Estimated by a model fitted to DFT

{"formula": "C2/c BiVO4(11-1) on Fd-3m Si(111)", "xc": "ML-predicted r²SCAN+rVV10", "work of separation [J/m²]": 1.57}
{"formula": "HoTe(100)/KInTe2(110) stack", "xc": "ML-predicted r²SCAN+rVV10", "remark": "this method failed a lab check: work of separation", "work of separation [J/m²]": 0.58}